These calculated values have been blurred a little, so none is exact

bulk 2H-MoS2, C at a site normally held by S paired with O at a site normally held by S at nearest-neighbour distance | approximate HSE06 (remark: C_S–O_S(0) has its parts in two layers; C_S–O_S(-1) has its parts in two layers) | 0/-1 thermodynamic level (from VBM) 0.31 eV
Hf0.5Zr0.5O2 in hafnia's polar orthorhombic form, with Hf and Zr in alternate (001) planes, Ta_Hf substitutional defect next to substitutional Al on the Hf site | approximate HSE06 | 0/-1 charge-state transition energy above the VBM 5.07 eV
β-Ga2O3 (space group C2/m), Ti at a Ga site paired with Zn replacing a Ga atom | approximate HSE06 | +2/+1 level relative to the VBM 0.13 eV
m-ZrO2, extra, interstitial O atom beside Ta replacing a Zr atom | approximate HSE06 (remark: Ta_Zr–O_i(-2) is lower with its parts further apart) | ε(-1/-2) − E_V 4.46 eV
rhombohedral LaAlO3, nearest-neighbour pair of an interstitial H atom and N substituting for O | approximate HSE06 | thermodynamic 0/-2 level above the valence band 4.67 eV
wurtzite AlN, S occupying one N site as a nearest neighbour of the N monovacancy | approximate HSE06 | transition level above valence band (+1/0) 3.52 eV
hexagonal La2O3 (space group P-3m1), empty La lattice site with the Zr-on-La substitution as its nearest neighbour | approximate HSE06 (remark: the host may rearrange around Zr_La–v_La(-4); Zr_La–v_La(-4) may not be converged) | E(-3/-4) − E_VBM 5.39 eV
bulk hexagonal BN, first-neighbour pair formed by the B_N substitutional defect and one Al atom in place of a host B atom | approximate HSE06 | position of the 0/-1 level above the VBM 3.12 eV